Estimates, from a fitted model

# ML-estimated band gap [electron-volts]; ML-estimated high-frequency dielectric constant; ML-estimated formation enthalpy [eV per atom]; ML-estimated atomic volume [Å³]; ML-estimated melting point [K]
BaNb2V2O11: 2.1 4.4 -2.8 14.98 1617
Mn4Sb2I3: 1.7 8 -0.43 28.8 981
magnesium rhodium sulfide (MgRh2S4) [#62]: 1.3 9 -0.80 18.14 1612
InSnAsS: 0.60 12 -0.39 24.8 959
KGd2Ag3Te5: 1.2 9 -1.0 30.0 1231
zinc copper oxide (Zn0.95Cu0.05O): 3.1 3.8 -1.8 11.88 1964
CuSbBaS1.55Se1.45 [Pmn21]: 1.6 7.6 -1.0 25.7 1011
Zn2Si0.3Ti0.7O4: 3.5 3.9 -2.4 11.05 1618